Approximate values: calculated results with some random noise added.

For the association energy for N_{O}⁷⁺ + Y_{Ti}⁻ -> (N_{O}-Y_{Ti})⁶⁺ (positive = bound) for N_{O}–Y_{Ti} in anatase (titanium(IV) oxide) (remark: N_O–Y_Ti(+6) may not be converged; the host may rearrange around N_O–Y_Ti(+6); the host may rearrange around N_O(+7); N_O(+7) may not be converged), the approximate hybrid DFT (HSE06) value is 0.3 eV.
Approximate PBE0 predicts the association energy for N_{O}⁺ + W_{Hf}²⁺ -> (N_{O}-W_{Hf})³⁺ (positive = bound) for N_{O}–W_{Hf} in hafnium zirconate (No. 7, an ordered alloy) (remark: a level of N_O–W_Hf may be missing) to be about 0.36 eV.
Using approximate hybrid DFT (HSE06), we find that the association energy for E_F = E_v + E_g/2 (positive = bound) for Cd on Ga's site next to O on P's site in zinc-blende GaP (F-43m) is 1.22 eV.
Using approximate hybrid DFT (HSE06), we find that the association energy for F_{O}⁺ + Nb_{Ti}⁺ -> (F_{O}-Nb_{Ti})²⁺ (positive = bound) for F_{O}–Nb_{Ti} in rutile titanium(IV) oxide (remark: sensitive to the host's soft mode) is -0.4 eV.
For Ge_{Al}–La_{Al} in α-aluminium oxide (No. 167), the association energy for Ge_{Al}⁺ + La_{Al}²⁺ -> (Ge_{Al}-La_{Al})³⁺ (positive = bound) at the approximate DFT (r2SCAN) level of theory is about -0.23 eV.
Evaluating the association energy for Be_{Al}⁻ + Zr_{Al}⁰ -> (Be_{Al}-Zr_{Al})⁻ (positive = bound) for Be on Al's site next to Zr on Al's site in wurtzite AlN (P63mc) with approximate DFT (r2SCAN) gives 0.2 eV.
For C_{O}–Ge_{In} in cubic indium sesquioxide (remark: the host may rearrange around C_O–Ge_In(+7); C_O–Ge_In(+7) may not be converged; C_O(+6) may not be converged), approximate hybrid DFT (HSE06) gives the association energy for Fermi level at the host's own trapped hole's level (positive = bound) as -1.9 eV.
Density functional theory with approximate hybrid DFT (HSE06) puts the association energy for E_F = E_v + E_g/2 (positive = bound) for Lu on Hf's site next to interstitial Li in monoclinic HfO2 (P21/c) at 0.54 eV.
Modelling C_{Si}–Vac_{Si} in beta-carborundum (remark: C_Si–v_Si can rearrange into a lower defect; v_Si can rearrange into a lower defect) with approximate hybrid DFT (HSE06), one finds that the association energy for C_{Si}⁰ + Vac_{Si}⁰ -> (C_{Si}-Vac_{Si})⁰ (positive = bound) is 0.7 eV.
The association energy for F_{O}⁺ + Si_{Ga}⁺ -> (F_{O}-Si_{Ga})²⁺ (positive = bound) obtained with approximate PBE0 for F_{O}–Si_{Ga} in monoclinic gallia is about -0.93 eV.
Question: For N_{O}–Vac_{Zn} in indium gallium zinc oxide (No. 10, an ordered alloy) (remark: N_O–v_Zn(+3) can rearrange into a lower defect; the host may rearrange around N_O–v_Zn(+3); N_O–v_Zn can rearrange into a lower defect; N_O(+4) may not be converged), what is the association energy for N_{O}⁴⁺ + Vac_{Zn}⁻ -> (N_{O}-Vac_{Zn})³⁺ (positive = bound) in approximate PBE0? Answer: about 5.25 eV.
For Sn_{Ga}–Vac_{O} in indium gallium zinc oxide (No. 10, an ordered alloy), the association energy for Sn_{Ga}⁺ + Vac_{O}²⁺ -> (Sn_{Ga}-Vac_{O})³⁺ (positive = bound) at the approximate PBE0 level of theory is -1.1 eV.
With the approximate hybrid DFT (HSE06) functional, the association energy for Ca_{Al}⁻ + Vac_{Al}²⁻ -> (Ca_{Al}-Vac_{Al})³⁻ (positive = bound) for Ca_{Al}–Vac_{Al} in alpha-aluminium oxide (remark: Ca_Al–v_Al can rearrange into a lower defect; v_Al can rearrange into a lower defect) works out to -0.61 eV.
Within approximate DFT (r2SCAN), the association energy for Vac_{Ga}⁺ + Fᵢ⁻ -> (Vac_{Ga}-Fᵢ)⁰ (positive = bound) for Vac_{Ga}–Fᵢ in hexagonal gallium mononitride (remark: v_Ga–F_i(0) can rearrange into a lower defect; v_Ga–F_i can rearrange into a lower defect; F_i can rearrange into a lower defect) comes to about 2.79 eV.
We report the approximate DFT (r2SCAN) association energy for Sr_{Zr}²⁻ + Ti_{Zr}⁻ -> (Sr_{Zr}-Ti_{Zr})³⁻ (positive = bound) for Sr_{Zr}–Ti_{Zr} in m-zirconium oxide as -0.30 eV.
The approximate DFT (r2SCAN) data give the association energy for N_{O}⁻ + Ta_{Hf}⁺ -> (N_{O}-Ta_{Hf})⁰ (positive = bound) for N_{O}–Ta_{Hf} in baddeleyite-type hafnium dioxide as about 0.4 eV.
